# Machine-learning estimates for real and hypothetical materials (not simulated directly)

ML-r²SCAN+rVV10 run on Ba2Mg6In in P-3m1 finished: bulk modulus = 28.8 GPa
ML-HSE06 run on SrB2Te3Se in Cccm, As on Se's site (remark: further charges may be stable) finished: transition level above valence band (+1/0) = 0.29 eV
ML-r2SCAN run on RhPb deposited on a-ZrO2, with 4.5 interfacial O atoms per nm² (remark: a learned potential made the glass) finished: unrelaxed work of separation = 2.04 J/m²
ML-r²SCAN+rVV10 run on C4H14Br2NO8Ac in P21 finished: hole mass = 7.2 m_e
ML-r²SCAN with HSE06's shift run on Al0.6Hf0.26Ta0.14O1.77 glass (remark: a learned potential made the glass; this method failed a lab check) finished: predicted Tauc gap = 5.14 eV
ML-HSE06 run on BaMg2P2 in I4/mmm, (110) surface, from the bulk band edges finished: ionization potential = 4.18 eV
ML-r2SCAN run on Zr3Ir4(0001) surface in R-3 finished: surface energy = 1.90 J/m²
an ML model of the study of adsorption in HSE06+D4 (starting from r²SCAN's structures) run on Hf3Ti9O4 in R32, (11-26) surface finished: adsorption energy of H by HSE06+D4 = -1.56 eV